Estimated by a model fitted to DFT

| compound | functional | remark | work of separation [J/m²] |
|---|---|---|---|
| Ti₂GaN(0001)/Pt₂Si(101) | estimated r2SCAN+rVV10 | - | 4.41 |
| ZrTe₂(0001)/LiPb(011̄2) | estimated r2SCAN+rVV10 | - | 0.61 |
| Er(0001)/Ta₂C(0001) | estimated r2SCAN+rVV10 | - | 3.6 |
| Be(0001)/PbWO₄(001) interface | estimated r2SCAN+rVV10 | this method failed a lab check: a work of adhesion's change between two substrates | 0.64 |
| cubic ZnS(110)/CoSb₃(110) | estimated r2SCAN+rVV10 | - | 0.7 |
| WC(112̄0)/NiSb(101̄0) | estimated r2SCAN+rVV10 | - | 2.82 |
| FePt(001)/SrSb₂O₆(112̄0) | estimated r2SCAN+rVV10 | this method failed a lab check: work of separation | 2.97 |
| LaH₂(111)/ScAl₃C₃(0001) | estimated r2SCAN+rVV10 | this method failed a lab check: work of separation | 1.46 |
| Pb₂OClF(001)/Ge(110) | estimated r2SCAN+rVV10 | - | 0.8 |
| SrNb₄O₆(001)/CrN(100) | estimated r2SCAN+rVV10 | this method failed a lab check: work of separation | 2.58 |
| Pnma TiSi(001) on P63/mmc CuS(0001) | estimated r2SCAN+rVV10 | - | 2.46 |
| Pd(110)/InS(100) | estimated r2SCAN+rVV10 | this method failed a lab check: work of separation | 1.87 |
| Fm-3m Ir(110) on I41/amd Sn(100) | estimated r2SCAN+rVV10 | - | 3.71 |
| Zr₂Se(010)/TaSe₃(101̄) | estimated r2SCAN+rVV10 | - | 2.81 |
| LuNiSb(110)/CuGaSe₂(101) | estimated r2SCAN+rVV10 | - | 1.45 |
| Fm-3m Xe(111) on P63/mmc Al5C3N(0001) | estimated r2SCAN+rVV10 | - | 0.22 |
| Sb(0001) on Co-ended CoSi(111) (FeSi structure) | estimated r2SCAN+rVV10 | this method has passed no lab check, and failed one on pairs that react | 1.02 |
| Fd-3m LuIr2(110) on Fm-3m ScSe(100) | estimated r2SCAN+rVV10 | - | 3 |
| Zr₅Te₄(110)/BaTe₃(001) | estimated r2SCAN+rVV10 | this method failed a lab check: work of separation | 0.78 |
| Ir(111)/Te₂SO₇(110) | estimated r2SCAN+rVV10 | this method failed a lab check: work of separation | 1.15 |
| LaCuOSe(100)/Rb₂S₃(110) | estimated r2SCAN+rVV10 | - | 0.45 |
| Fm-3m Pd(110) on C2/m Pt3Si(11-1) | estimated r2SCAN+rVV10 | - | 3.49 |
| ThNiSn(110)/Ag₂GeS₃(100) | estimated r2SCAN+rVV10 | - | 1.96 |
| NiS(022̄1)/Ge(111) | estimated r2SCAN+rVV10 | this method failed a lab check: work of separation | 1.42 |
| HfH₂(112)/TiSi(210) | estimated r2SCAN+rVV10 | - | 2.45 |
| P-6m2 TaN(10-10) on P21/m HfSe3(001) | estimated r2SCAN+rVV10 | this method failed a lab check: work of separation | 0.33 |
| Ag₂BaSnS₄(001)/Ba₂OTe(001) | estimated r2SCAN+rVV10 | - | 0.45 |
| NbRu(101)/Cu₂CdSnTe₄(101) | estimated r2SCAN+rVV10 | this method failed a lab check: work of separation | 2.54 |
| K₃P(101̄0)/Ge(110) | estimated r2SCAN+rVV10 | - | 0.9 |
| P63/mmc ZrNi3(10-10) on I4/mmm Gd2BiO2(001) | estimated r2SCAN+rVV10 | - | 2.79 |
| Sc₅Si₃(0001)/Li₂S(111) | estimated r2SCAN+rVV10 | this method failed a lab check: work of separation | 0.97 |
| InBi(001)/ScSi(001) | estimated r2SCAN+rVV10 | - | 0.82 |